According to ML-r2SCAN+rVV10, C12K12RuN2O6 (Cc) has a predicted lowest direct bandgap of 2.1 eV.
According to ML-HSE06, YMgGaTe2S2 (P-1) has a predicted lowest direct bandgap of 1.9 eV.
At the ML-HSE06 level, CaLa2CrO6 (P-1) shows a predicted lowest direct bandgap of 2.6 eV.
According to ML-HSE06, Li₄CoSiO₆ (C2, no. 5) has a predicted lowest direct bandgap of 3.0 eV.